Machine-learning estimates, not calculations

{"formula": "theta-Al2O3", "case": "nearest-neighbor Se(O)–K(Al) pair", "xc": "ML-HSE06", "E_bind (> 0 is attractive) for K(Al)⁰ + Se(O)⁰ -> (K(Al)-Se(O))⁰ [eV]": 2.96}
{"formula": "SiC", "sg": "No. 216", "case": "diffusion of interstitial ruthenium, 3C, charge state +1", "xc": "ML-estimated r2SCAN", "migration barrier [eV]": 2.1}
{"formula": "monoclinic HfO2", "sg": "P21/c", "case": "Hf on O's site next to interstitial Co", "xc": "estimated HSE06", "remark": "shallow levels aren't counted", "ε(8+/6+) − E_v [eV]": 1.84}
{"formula": "SiO2", "sg": "No. 154", "case": "vacancy-mediated selenium diffusion on the oxygen sublattice, α-quartz, charge state +2", "xc": "ML-HSE06", "migration barrier [eV]": 3.95}
{"formula": "monoclinic ZrO2", "sg": "No. 14", "case": "defect pair of the vanadium interstitial and the chlorine interstitial", "xc": "ML-estimated HSE06", "E_bind (> 0 is attractive) for Cl(i)⁻ + vanadium(i)⁻ -> (Cl(i)-vanadium(i))²⁻ [eV]": 0.41}
{"formula": "diamond cubic Si", "sg": "No. 227", "case": "nearest-neighbor Ag(Si)–Ag(Si) pair", "xc": "surrogate HSE06", "remark": "shallow levels aren't counted", "ε(0/−) − E_v [eV]": 0.68}
{"formula": "bixbyite In2O3", "case": "nearest-neighbor Mn(i)–P(O) pair", "xc": "estimated HSE06", "remark": "shallow levels aren't counted", "ε(3+/2+) − E_v [eV]": 1.24}
{"formula": "wurtzite GaN", "sg": "P63mc", "case": "vacancy of N next to interstitial Ga", "xc": "surrogate HSE06", "E_bind (> 0 is attractive) for V(N)⁻ + Ga(i)⁺ -> (V(N)-Ga(i))⁰ [eV]": 3.38}
{"formula": "beta-Ga2O3", "sg": "No. 12", "case": "nearest-neighbor Cl(O)–Ag(Ga) pair", "xc": "surrogate HSE06", "E_bind (> 0 is attractive) for Ag(Ga)⁺ + Cl(O)⁺ -> (Ag(Ga)-Cl(O))²⁺ [eV]": 0.3}
{"formula": "HfZrO4", "sg": "No. 7", "case": "nearest-neighbor V(Hf)–Mg(Zr) pair, long-range-ordered alloy", "xc": "ML-predicted HSE06", "E_bind (> 0 is attractive) for Fermi level at the host's own trapped hole's level [eV]": 1.08}